Properties predicted by machine learning (not calculations)

crystal & functional & remark & Young's modulus [GPa] \\
\hline
amorphous In48Zn33Sn19 oxide & ML-r2SCAN+rVV10 & a learned potential made the glass & 109 \\
As5In29Se54Te12 glass & ML-r2SCAN+rVV10 & a learned potential made the glass & 27.8 \\
amorphous Ba75Ca25 oxide & ML-r2SCAN+rVV10 & a learned potential made the glass & 40.0 \\
C30H33O15Si22 glass (2.309 g/cc) & ML-r2SCAN+rVV10 & a learned potential made the glass & 132 \\
amorphous Sb70La30 & ML-r2SCAN+rVV10 & a learned potential made the glass & 43.1 \\
In38Sb7Se55 glass & ML-r2SCAN+rVV10 & a learned potential made the glass & 33.8 \\
Ge24S15Sb28Te33 glass & ML-r2SCAN+rVV10 & a learned potential made the glass & 26.0 \\
Ti0.67Nb0.19La0.08Zr0.06O2.055 glass & ML-r2SCAN+rVV10 & a learned potential made the glass & 111 \\
amorphous Si36In27Ga22Zn15 oxide & ML-r2SCAN+rVV10 & a learned potential made the glass & 87 \\
non-crystalline Ca73La13Zr14 & ML-r2SCAN & a learned potential made the glass; the modulus is about 15% above a fully relaxed glass's & 19.7 \\
As31Ge8Se61 glass & ML-r2SCAN+rVV10 & a learned potential made the glass & 14.6 \\
Ge0.63Ta0.3Sn0.07O2.15 glass & ML-r2SCAN+rVV10 & a learned potential made the glass & 65 \\
B0.7Ti0.3O1.65 glass & ML-r2SCAN+rVV10 & a learned potential made the glass & 51.5 \\
Si0.59B0.29Y0.12O1.795 glass & ML-r2SCAN+rVV10 & a learned potential made the glass & 56 \\
O7Si68Y25 glass (2.517 g/cc) & ML-r2SCAN+rVV10 & a learned potential made the glass & 105 \\
amorphous Ta64Bi36 oxide & ML-r2SCAN+rVV10 & a learned potential made the glass & 73 \\